Estimates, from a fitted model

# ML-estimated Poisson's ratio; ML-estimated Debye temperature [K]; ML-estimated Young's modulus [GPa]
CuI$_2$ 0.29 134 22.9
cubic Ga$_{12}$H$_{17}$ [I$\bar{4}$3m, cubic] 0.23 280 35.5
MnNO$_4$SbSi 0.30 378 85
Ti$_{2.85}$Au$_{0.15}$Mn$_{1.1}$C$_{1.8}$ 0.26 525 229
La0.75Cs0.25Fe1.8As2 0.26 291 103
Ti$_2$AlC$_{0.14}$As$_{0.86}$ 0.23 498 199
BaSb 0.27 177 42.9
Eu$_2$GdNbO$_7$ 0.28 407 184
Y5Si0.48Ge2.52 0.21 329 130
OSTi$_2$ 0.27 510 212
Ba0.92Ni4Sb5.5Sn6.5 0.27 266 111
CGaN$_3$ 0.30 410 85
BaGa$_4$Gd 0.22 265 89
CHfNZr 0.20 581 439
AlB$_2$Mo$_5$ 0.27 502 358
Ba$_{0.92}$Ni$_4$Sb$_{3.1}$Sn$_{8.9}$ 0.28 258 107
C$_2$InMo$_5$ 0.29 410 276
Ho$_4$Mg$_{0.92}$Mo$_{0.08}$Ni 0.29 199 63
YPtCd [P-62m] 0.35 214 97
orthorhombic Cl$_6$Cr [Pnma, orthorhombic] 0.28 166 12.7
Ba$_2$Sr 0.25 120 13.8
TiB$_{1.8912}$P$_{0.0788}$ 0.12 1148 544
hexagonal Ti$_3$Si$_{0.35}$Sn$_{0.65}$C$_2$ [P6$_3$/mmc, hexagonal] 0.20 662 292
Sr5As2Se2O16 0.30 361 86